Values estimated by a neural network for real and hypothetical materials.

When Ca₂PbCl₆ in P3̄1m, No. 162 is calculated with ML-r2SCAN+rVV10 shifted to the HSE06 gap, the refractive index n (λ → ∞) is 1.80.
We ran ML-r2SCAN+rVV10 on NbPSeS₃ in C2/m, No. 12 (at a temperature of 300 K) and found that its frequency below which phonons contribute 50% of κL is 42.5 cm^-1.
We ran ML-r²SCAN on La₃Ir₄Ge₂ in C2/m, No. 12 and found that its CIELAB lightness L* is 77.3.
When La₂Ru₃Ir₃B₄ in P2/m, No. 10 is calculated with ML-r²SCAN, the solar absorptance αs (opaque) is 46.0 %.
We ran ML-r2SCAN+rVV10 on Sc6Ge3TeS2 in C2/m and found that its universal anisotropy index (5G_V/GR + KV/KR − 6) is 0.68.
We ran ML-r²SCAN on ZrTi3Bi2P2 in P3m1 and found that its density of states at the Fermi energy is 0.334 per eV per atom.
We ran ML-r2SCAN shifted to the HSE06 gap on RbLuW₂O₈ in P3̄m1, No. 164 and found that its photon energy at which the direct absorption coefficient reaches 1 μm⁻¹ is 6.36 eV.
We ran ML-r²SCAN on Mg3Zn2Ga9 in Immm and found that its ρλ product along the least favorable axis is 14.0 ×10⁻¹⁶ Ω m².